Estimated by a model fitted to DFT

* CuZn(110)/zinc blende-structured silicon carbide (110): ML-r2SCAN+rVV10 (remark: this method failed its lab check) work of separation (WoS) 2.49 J/m2